Neural-network predictions for known or invented materials.

Task: estimate the ML-r2SCAN result for tetragonal Ba₂NbSb₄ (space group I4/mmm).
Answer: permittivity at 633 nm (ε1) 3

Task: estimate the ML-r2SCAN result for orthorhombic In₂Co₃Rh₃ (space group Pmmm).
Answer: permittivity at 633 nm (ε1) -6

Task: estimate the ML-r2SCAN result for Hf3Zn2Ga4 (space group C2/m).
Answer: permittivity at 633 nm (ε1) 6

Q: What does ML-r2SCAN give for orthorhombic CaNi₃Al₂ (space group Cmmm)?
A: The permittivity at 633 nm (ε1) is -7.

Q: What does ML-r2SCAN give for monoclinic HfZr₄Rh (space group C2/m)?
A: The permittivity at 633 nm (ε1) is -4.

Task: estimate the ML-r2SCAN result for tetragonal BaAg₄Pd₉ (space group I4/mcm).
Answer: permittivity at 633 nm (ε1) -4

Q: What does ML-r2SCAN+rVV10 give for BaSn2Ga2 (space group R-3m)?
A: The permittivity at 633 nm (ε1) is 9.

Q: What does ML-r2SCAN give for orthorhombic La₄Si₄AgGeRh₂ (space group Pmm2)?
A: The permittivity at 633 nm (ε1) is 3.

Task: estimate the ML-r2SCAN result for tetragonal CaY₃Mg₂ (space group P4mm).
Answer: permittivity at 633 nm (ε1) -5

Q: What does ML-r2SCAN give for cubic BaRuO (space group P2₁3)?
A: The permittivity at 633 nm (ε1) is 5.

Task: estimate the ML-r2SCAN result for monoclinic PtCu₃Zn₄ (space group C2/m).
Answer: permittivity at 633 nm (ε1) -15

Q: What does ML-r2SCAN give for trigonal Sr₄In₈AgSn₃ (space group P3)?
A: The permittivity at 633 nm (ε1) is -7.

Q: What does ML-r2SCAN give for trigonal Hf₆ON₂ (space group P3̄1m)?
A: The permittivity at 633 nm (ε1) is 5.

Q: What does ML-r2SCAN give for tetragonal W₄V (space group I4/m)?
A: The permittivity at 633 nm (ε1) is 0.

Task: estimate the ML-r2SCAN result for monoclinic Pd₈Al₂In (space group C2/m).
Answer: permittivity at 633 nm (ε1) -8

Q: What does ML-r2SCAN+rVV10 give for monoclinic BaSb₅O₆ (space group C2/m)?
A: The permittivity at 633 nm (ε1) is 4.

Task: estimate the ML-r2SCAN+rVV10 result for orthorhombic TaMoS₄ (space group Amm2).
Answer: permittivity at 633 nm (ε1) 12

Q: What does ML-r2SCAN give for tetragonal Mn₅CuMoIr₉ (space group P4/nmm)?
A: The permittivity at 633 nm (ε1) is -2.

Task: estimate the ML-r2SCAN result for Sr3Rh7Zn2 (space group R-3m).
Answer: permittivity at 633 nm (ε1) -12

Q: What does ML-r2SCAN give for hexagonal La₃MgNi₃Ge₂ (space group P6̄2m)?
A: The permittivity at 633 nm (ε1) is 2.

Q: What does ML-r2SCAN+rVV10 give for monoclinic Zr₂Ag₄Pb₂S₅ (space group Pm)?
A: The permittivity at 633 nm (ε1) is 8.

Q: What does ML-r2SCAN give for orthorhombic Nb₄Ga (space group Fmmm)?
A: The permittivity at 633 nm (ε1) is -5.

Q: What does ML-r2SCAN give for cubic TaTiMn₄ (space group F4̄3m)?
A: The permittivity at 633 nm (ε1) is 2.

Q: What does ML-r2SCAN give for monoclinic Zr₂Ti₂Bi₃ (space group C2/m)?
A: The permittivity at 633 nm (ε1) is 6.

Task: estimate the ML-r2SCAN result for Sc3Ag2Zr7 (space group R-3m).
Answer: permittivity at 633 nm (ε1) -5

Task: estimate the ML-r2SCAN result for rhombohedral Ca₃Yb₆Co₈Cu₃Ni₄ (space group R3̄m).
Answer: permittivity at 633 nm (ε1) -4

Task: estimate the ML-r2SCAN result for tetragonal Pr₅Ru₂Pt (space group I4/mcm).
Answer: permittivity at 633 nm (ε1) -5

Task: estimate the ML-r2SCAN result for rhombohedral Mg₂AlAu₁₆ (space group R3m).
Answer: permittivity at 633 nm (ε1) -12

Task: estimate the ML-r2SCAN result for tetragonal Sc₂InSn₃ (space group I4₁/amd).
Answer: permittivity at 633 nm (ε1) -4

Q: What does ML-r2SCAN give for TaBi2W3Au3 (space group P-4m2)?
A: The permittivity at 633 nm (ε1) is 9.

Task: estimate the ML-r2SCAN result for monoclinic Sr₃Eu₈AgO₁₂ (space group C2/m).
Answer: permittivity at 633 nm (ε1) 3

Task: estimate the ML-r2SCAN result for hexagonal LaInGe (space group P6₃/mmc).
Answer: permittivity at 633 nm (ε1) 2